Surrogate-model predictions

When I4/mmm TaNi2(001) on P4/mmm MnPt(001) is calculated with ML-r2SCAN+rVV10, the work per unit area to separate the interface into two free surfaces is 4.3 J m-2.

We ran ML-r2SCAN+rVV10 on Cmcm YGe(001) on I4/mcm Hf2Ge(101) and found that its work per unit area to separate the interface into two free surfaces is 2.3 J m-2.

We ran ML-r2SCAN+rVV10 on the tetragonal TiAl(101)/orthorhombic PtGe(001) interface and found that its work per unit area to separate the interface into two free surfaces is 2.8 J m-2.

When the tetragonal BaNb4O6(001)/cubic HoTl(100) interface is calculated with ML-r2SCAN+rVV10, the work per unit area to separate the interface into two free surfaces is 2.7 J m-2.

When the cubic HfRu(110)/monoclinic Ga2Se3(010) interface is calculated with ML-r2SCAN+rVV10 (remark: this method failed a lab check: work of separation), the work per unit area to separate the interface into two free surfaces is 2.1 J m-2.

When P63/mmc Re(0001) on R3m MoS2(0001) is calculated with ML-r2SCAN+rVV10 (remark: this method failed a lab check: work of separation), the work per unit area to separate the interface into two free surfaces is 1.6 J m-2.

We ran ML-r2SCAN+rVV10 on P-3m1 Tm2O2S(0001) on P-6m2 GaSe(0001) and found that its work per unit area to separate the interface into two free surfaces is 0.5 J m-2.

When the hexagonal Al5C3N(0001)/matlockite-type NdOCl(001) interface is calculated with ML-r2SCAN+rVV10, the work per unit area to separate the interface into two free surfaces is 0.3 J m-2.